Surrogate-model predictions for materials that may not exist (not first-principles results).

compound  symmetry  case  functional  surface energy [J/m²]
Rb2NpBr4F2  C2/m  (11-2) surface  ML-r²SCAN  0.10